Properties predicted by machine learning for possibly hypothetical materials (not calculations).

[ML-r2SCAN+rVV10] Ag5 As4 Cl10 Cr2 Rb1 S8 (C2/m, monoclinic): volume = 23.7 Å³ per atom
[ML-DFT (r2SCAN)] Bi12 La3 O26 Ti30 (P-6m2, hexagonal): volume = 15.4 Å³ per atom
[ML-r2SCAN+rVV10] Sc2GeTe4 (R3m): volume = 30.1 Å³ per atom
[ML-DFT (r2SCAN)] Ag3 La1 Zn1 (I4mm, tetragonal): volume = 21.6 Å³ per atom